# Predictions of a model fitted to DFT for materials that may not exist (not first-principles results)

| formula | space group | case | method | remark | (1+/0) charge transition level above the VBM [eV] |
|---|---|---|---|---|---|
| Pr2OSe2 | P21/c | F on O's site | ML-hybrid DFT (HSE06) | further charges may be stable; 4f levels left out | 2.8 |
| CaV2O6 | C2/m | Mn on V's site | ML-DD-RSH-CAM | further charges may be stable | 1.4 |
| rhombohedral Y6TeO12 | R-3 | missing yttrium atom (v_Y) | ML-hybrid DFT (HSE06) | further charges may be stable | 1.5 |
| BaSrAg2Te2F2 | P4mm | Tm on Ag's site | ML-DD-RSH-CAM | further charges may be stable; 4f levels left out | 2.3 |
| orthorhombic Ti2Sr3O7 | Fmm2 | oxygen interstitial (O_i) | ML-hybrid DFT (HSE06) | further charges may be stable | 0.8 |
| monoclinic Ga2O3 | C2/m | gallium-site zinc (Zn_Ga) | ML-hybrid DFT (HSE06) | further charges may be stable | 0.4 |
| Ruddlesden–Popper Zr2Ba3O7 | - | oxygen-site chlorine (Cl_O) | ML-hybrid DFT (HSE06) | further charges may be stable | 4.7 |
| tilasite (CaMgAsO4F) | - | magnesium-site aluminum (Al_Mg) | ML-r²SCAN with HSE06 band edges | further charges may be stable | 5.4 |
| BaCa2MgSi2O8 | P-3m1 | Sb on Si's site | ML-DD-RSH-CAM | further charges may be stable | 5.4 |
| Ca3V2O8 | I4122 | interstitial V | ML-DD-RSH-CAM | further charges may be stable | 4.7 |
| monoclinic Bi2O6S | C2/c | oxygen-site germanium (Ge_O) | ML-r²SCAN with HSE06 band edges | further charges may be stable | 2.0 |
| triclinic PaAgO3 | P-1 | hydrogen in an interstitial position (H_i) | ML-r²SCAN with HSE06 band edges | further charges may be stable | 2.5 |
| orthorhombic ordered ZnSe0.25S0.75 | Pmn21 | selenium interstitial (Se_i) | ML-r²SCAN+rVV10 with HSE06 band edges | further charges may be stable | 0.7 |
| Ga8PAs7 | F-43m | As on Ga's site | ML-r²SCAN with HSE06 band edges | further charges may be stable | 0.8 |
| orthorhombic SiC | Pbam | carbon-site phosphorus (P_C) | ML-r²SCAN with HSE06 band edges | further charges may be stable | 2.9 |
| monoclinic CdAl4Se7 | Pc | antisite selenium on the cadmium sublattice (Se_Cd) | ML-hybrid DFT (HSE06) | further charges may be stable | 0.6 |
| triclinic NaK2TeSeO12 | P-1 | missing sodium atom (v_Na) | ML-r²SCAN with HSE06 band edges | further charges may be stable | 0.7 |
| trigonal Hf2N2S | P-3m1 | sulfur-site chlorine (Cl_S) | ML-r²SCAN with HSE06 band edges | further charges may be stable | 1.7 |
| Li3RaP2 | C2/m | P on Ra's site | ML-hybrid DFT (HSE06) | further charges may be stable | 0.4 |
| trigonal GaAsO4 | P3121 | lithium in an interstitial position (Li_i) | ML-DD-RSH-CAM | further charges may be stable | 7.2 |
| monoclinic AlZrSr4N5 | C2 | missing nitrogen atom (v_N) | ML-hybrid DFT (HSE06) | further charges may be stable | 2.4 |
| triclinic Zr3SnO8 | P1 | zirconium-site arsenic (As_Zr) | ML-DD-RSH-CAM | further charges may be stable | 3.6 |
| rhombohedral BaGeF6 | R-3m | germanium-site promethium (Pm_Ge) | ML-DD-RSH-CAM | further charges may be stable; 4f levels left out | 2.8 |
| orthorhombic GaZn2O2N | Cmc21 | antisite oxygen on the nitrogen sublattice (O_N) | ML-hybrid DFT (HSE06) | further charges may be stable | 2.6 |
| orthorhombic Y2Se3 | Fddd | selenium-site nitrogen (N_Se) | ML-DD-RSH-CAM | further charges may be stable | 0.3 |
| orthorhombic InAgSe2 | Pna21 | antisite selenium on the indium sublattice (Se_In) | ML-r²SCAN+rVV10 with HSE06 band edges | further charges may be stable | 0.4 |
| orthorhombic Ti3GeO8 | C222 | oxygen-site sulfur (S_O) | ML-hybrid DFT (HSE06) | further charges may be stable | 1.7 |
| tetragonal CdGeAs2 | I-42d | germanium-site antimony (Sb_Ge) | ML-hybrid DFT (HSE06) | further charges may be stable | 0.5 |
| C10H20N6NiO8S2 | P-1 | C on H's site | ML-DD-RSH-CAM | further charges may be stable | 2.7 |
| orthorhombic Ti2MgO5 | Cmcm | titanium-site cobalt (Co_Ti) | ML-r²SCAN with HSE06 band edges | further charges may be stable | 1.2 |
| orthorhombic ZrGd2O5 | Cmcm | zirconium-site niobium (Nb_Zr) | ML-hybrid DFT (HSE06) | further charges may be stable | 4.0 |
| monoclinic ordered In1.75Ga0.25O3 | C2/c | oxygen-site chlorine (Cl_O) | ML-hybrid DFT (HSE06) | further charges may be stable | 2.7 |